Surrogate-model predictions

{"compound": "silicon", "system": "first-neighbour pair formed by S on the Si sublattice and interstitial Ni", "method": "ML-HSE06", "binding energy in the neutral charge state [eV]": 0.43}
{"compound": "zinc-blende SiGe", "system": "C_Ge-P_Si pair, an ordered alloy", "method": "ML-estimated HSE06", "defect-pair binding energy for C_Ge(0) + P_Si(+1) + e⁻ → C_Ge–P_Si(0) [eV]": 0.05}
{"compound": "beta-Ga2O3", "system": "Ni_Ga substitution next to titanium replacing a gallium atom", "method": "estimated HSE06", "binding energy (attraction positive) for Ni_Ga(-1) + Ti_Ga(0) → Ni_Ga–Ti_Ga(-1) [eV]": 0.03}
{"compound": "monoclinic HfO2", "system": "single Sc atom replacing Hf with the Ta-on-Hf substitution as its nearest neighbour", "method": "ML-estimated HSE06", "neutral complex dissociation energy [eV]": 4.29}
{"compound": "alpha-Al2O3", "space_group": "R-3c", "system": "nearest-neighbor pair of a Re_Al substitution and substitutional Hf on the Al sublattice", "method": "estimated HSE06", "binding energy when E_F lies at mid-gap [eV]": 0.01}
{"compound": "wurtzite GaN", "space_group": "P63mc", "system": "complex of Y at a Ga site and interstitial Ga", "method": "surrogate HSE06", "pair binding energy at total charge +3 [eV]": 1}
{"compound": "bixbyite Y2O3", "system": "Ge on Y's site next to K on Y's site", "method": "estimated HSE06", "complex binding energy, Ge_Y(+1) + K_Y(-2) → Ge_Y–K_Y(-1) [eV]": 1.08}
{"compound": "HfZrO4", "space_group": "Pc", "system": "complex of the Hf vacancy and a Mn atom at an interstitial site, an ordered alloy", "method": "surrogate HSE06", "binding energy (positive if they attract) (Fermi level at the host's own trapped hole's level) [eV]": 2.63}
{"compound": "wurtzite AlN", "system": "substitutional Fe on the Al sublattice next to an Al vacancy", "method": "ML-estimated HSE06", "neutral complex dissociation energy [eV]": 0.27}
{"compound": "quartz-type GeO2", "system": "C substituting for Ge and P substituting for Ge side by side", "method": "ML-HSE06", "defect-pair binding energy for C_Ge(0) + P_Ge(+1) → C_Ge–P_Ge(+1) [eV]": 0.25}
{"compound": "zinc-blende GaP", "space_group": "F-43m", "system": "P on Ga's site next to interstitial vanadium (V, which isn't a vacancy)", "method": "ML-estimated HSE06", "pair binding energy (P_Ga× + vanadiumᵢ× → (P_Ga–vanadiumᵢ)×, positive if bound) [eV]": 1.65}
{"compound": "alpha-quartz SiO2", "space_group": "P3221", "system": "substitutional Nb on the Si site as a nearest neighbour of a single Cu atom replacing Si", "method": "surrogate HSE06", "complex binding energy for total charge +1 [eV]": 0.85}